Estimates from a network trained on simulations for possibly hypothetical materials:

Within ML-DFT (r2SCAN), ZrYN2 in R-3m is found to have an electrical resistivity at 300 K of 15 micro-ohm cm. Within ML-DFT (r2SCAN), Co4MoTi in F-43m is found to have a modulus of elasticity in shear of 87 GPa.